Estimated by a model fitted to DFT

Q: What does ML-predicted r²SCAN+rVV10 give for tetragonal AlInAs2(100) [zincblende (110)]/tetragonal ZrO2(100)?
A: The work of separation W_sep is 0.96 J/m^2.

Task: estimate the ML-predicted r²SCAN+rVV10 result for orthorhombic FeP2(001)/cubic MgAl2O4(111).
Answer: work of separation W_sep 2.52 J/m^2

Q: What does ML-predicted r²SCAN+rVV10 give for cubic Cu2O(110)/tetragonal AgLaOS(102)?
A: The work of separation W_sep is 1.6 J/m^2.

Task: estimate the ML-predicted r²SCAN+rVV10 result for trigonal Si3N4(10-10)/cubic Mg2Si(110).
Answer: work of separation W_sep 1.99 J/m^2

Q: What does ML-predicted r²SCAN+rVV10 give for tetragonal ThOTe(001)/rhombohedral LaAlO3(01-12)?
A: The work of separation W_sep is 0.34 J/m^2.

Task: estimate the ML-predicted r²SCAN+rVV10 result for cubic TaN(100)/cubic GdSb(100).
Answer: work of separation W_sep 1.96 J/m^2

Q: What does ML-predicted r²SCAN+rVV10 give for tetragonal VNi3(112)/SiO2(101) [P4_12_12] (remark: this method failed a lab check: work of separation)?
A: The work of separation W_sep is 2.72 J/m^2.

Task: estimate the ML-predicted r²SCAN+rVV10 result for cubic FeCo(110)/orthorhombic PdS2(001) (remark: this method failed a lab check: work of separation).
Answer: work of separation W_sep 1.81 J/m^2

Q: What does ML-predicted r²SCAN+rVV10 give for cubic SrHg(100)/cubic MgSc2S4(100) (remark: this method failed a lab check: work of separation)?
A: The work of separation W_sep is 1.44 J/m^2.

Q: What does ML-predicted r²SCAN+rVV10 give for hexagonal GaS(0001)/rhombohedral FeBO3(0001)?
A: The work of separation W_sep is 0.33 J/m^2.

Q: What does ML-predicted r²SCAN+rVV10 give for tetragonal V3S(110)/trigonal Ti6O(0001)?
A: The work of separation W_sep is 3.97 J/m^2.

Task: estimate the ML-predicted r²SCAN+rVV10 result for cubic Xe(100)/cubic MnO(100).
Answer: work of separation W_sep 0.32 J/m^2

Task: estimate the ML-predicted r²SCAN+rVV10 result for tetragonal TiSb2(110)/hexagonal K3P(10-10) (remark: this method failed a lab check: work of separation).
Answer: work of separation W_sep 0.79 J/m^2

Task: estimate the ML-predicted r²SCAN+rVV10 result for I4/mmm Mn2Au(001) on F-43m SiGe(110) (remark: this method failed a lab check: work of separation).
Answer: work of separation W_sep 2.89 J/m^2

Task: estimate the ML-predicted r²SCAN+rVV10 result for rhombohedral B6O(0001)/rhombohedral CaSnO3(0001).
Answer: work of separation W_sep 0.65 J/m^2

Task: estimate the ML-predicted r²SCAN+rVV10 result for Zn(0001) on WSi-ended W5Si3(110) (W5Si3 structure) (remark: this method has passed no lab check, and failed one on pairs that react).
Answer: work of separation W_sep 3.1 J/m^2

Q: What does ML-predicted r²SCAN+rVV10 give for hexagonal Ti(10-10)/W(100) [Im-3m]?
A: The work of separation W_sep is 6.05 J/m^2.

Task: estimate the ML-predicted r²SCAN+rVV10 result for hexagonal MoN(11-20)/cubic AlP(110) (remark: this method failed a lab check: work of separation).
Answer: work of separation W_sep 1.99 J/m^2

Task: estimate the ML-predicted r²SCAN+rVV10 result for Fm-3m TaN(100) on Pm-3m Ba3SnO(110).
Answer: work of separation W_sep 0.68 J/m^2

Q: What does ML-predicted r²SCAN+rVV10 give for tetragonal Sn(110)/tetragonal ZnIn2Se4(001) (remark: this method failed a lab check: work of separation)?
A: The work of separation W_sep is 1.02 J/m^2.

Q: What does ML-predicted r²SCAN+rVV10 give for hexagonal Tb(0001)/tetragonal Ta3B2(100)?
A: The work of separation W_sep is 3.89 J/m^2.

Q: What does ML-predicted r²SCAN+rVV10 give for tetragonal NbP(001)/tetragonal AlInAs2(100) [zincblende (110)] (remark: this method failed a lab check: work of separation)?
A: The work of separation W_sep is 2.72 J/m^2.

Task: estimate the ML-predicted r²SCAN+rVV10 result for cubic TiRu(100)/cubic TbMg(100).
Answer: work of separation W_sep 3.57 J/m^2

Q: What does ML-predicted r²SCAN+rVV10 give for cubic Ir2P(110)/cubic SrTl(111)?
A: The work of separation W_sep is 2.42 J/m^2.

Q: What does ML-predicted r²SCAN+rVV10 give for cubic RhSi(111)/tetragonal TaP(001)?
A: The work of separation W_sep is 4.9 J/m^2.

Q: What does ML-predicted r²SCAN+rVV10 give for Pb(001) on top of Mo2N(101) (anti-anatase type) (remark: this method has passed no lab check, and failed one on pairs that react)?
A: The work of separation W_sep is 1.67 J/m^2.

Task: estimate the ML-predicted r²SCAN+rVV10 result for tetragonal NbAs(001)/tetragonal Mn2Au(001).
Answer: work of separation W_sep 4.65 J/m^2

Task: estimate the ML-predicted r²SCAN+rVV10 result for cubic MgAu(110)/monoclinic Cu6Sn5(001).
Answer: work of separation W_sep 1.74 J/m^2

Q: What does ML-predicted r²SCAN+rVV10 give for cubic CdSe(110)/rhombohedral NdAlO3(10-14)?
A: The work of separation W_sep is 0.68 J/m^2.

Task: estimate the ML-predicted r²SCAN+rVV10 result for Pm-3m HoTl(111) on Fm-3m CdF2(110) (remark: this method failed a lab check: work of separation).
Answer: work of separation W_sep 2.92 J/m^2

Task: estimate the ML-predicted r²SCAN+rVV10 result for P63/mcm Hf5Si3(0001) on Fm-3m Au(111).
Answer: work of separation W_sep 3.82 J/m^2

Q: What does ML-predicted r²SCAN+rVV10 give for cubic LaCd(100)/cubic HfRu(111)?
A: The work of separation W_sep is 3.8 J/m^2.